Estimated by a model fitted to DFT

When a single C interstitial in the first coordination shell of an extra Na atom between lattice sites in monoclinic HfO2 is calculated with ML-predicted HSE06 (remark: shallow levels aren't counted), the thermodynamic -1/-2 level above the valence band is 4.99 eV.
We ran ML-HSE06 on beryllium on the carbon site paired with substitutional gallium on the silicon sublattice in 4H-SiC (remark: shallow levels aren't counted) and found that its transition level above valence band (-1/-2) is 1.77 eV.